Crystal & Symmetry & Functional & Result \\
\hline
CaAgCoZn2 & Imm2 & ML-r2SCAN & states at Fermi level 0.392 per eV per atom \\
CoRu$_2$Sn & I4/mmm, No. 139 & ML-r2SCAN & magnetisation 0.634 T \\